Predictions of a model fitted to DFT for known or invented materials:

Cu2GeSe4 in I41/amd, no. 141, neutral Cu vacancy, under copper-rich conditions; ML-r2SCAN meta-GGA; energy of formation: 1.13 eV